Crystal, Method, Remark, Result
"amorphous Si-Sr-Sc-O-N (cation ratio Si:Sr:Sc = 66:23:11, N/(N+O) = 0.1)", ML-r2SCAN, a learned potential made the glass, predicted gap with tail states 3.79 eV
"amorphous Si-Sc-O-N (cation ratio Si:Sc = 92:8, N/(N+O) = 0.37)", ML-HSE06, a learned potential made the glass, predicted gap with tail states 4.26 eV
"amorphous Si-Y-O-N (cation ratio Si:Y = 60:40, N/(N+O) = 0.35)", ML-HSE06, a learned potential made the glass, predicted gap with tail states 4.43 eV
"amorphous Bi–Si–Sb–Te–S (14 at.% Bi, 16 at.% Si, 16 at.% Sb, 45 at.% Te and 9 at.% S)", ML-HSE06, a learned potential made the glass, predicted E_gap (excl. tail states) 1.61 eV
amorphous SiAlSrOx (Si:Al:Sr = 58:34:8), ML-HSE06, a learned potential made the glass, predicted gap with tail states 5.67 eV
"amorphous Ge–Si–Sb–Te–S (24 at.% Ge, 9 at.% Si, 15 at.% Sb, 5 at.% Te and 47 at.% S)", ML-HSE06, a learned potential made the glass, predicted E_gap (excl. tail states) 2.06 eV
amorphous SiLaYAlOx (Si:La:Y:Al = 59:21:15:5), ML-HSE06, a learned potential made the glass, predicted gap with tail states 5.80 eV
amorphous Ge20Ga11Se55Te14, ML-r2SCAN+D3, a learned potential made the glass, predicted E_gap (excl. tail states) 1.43 eV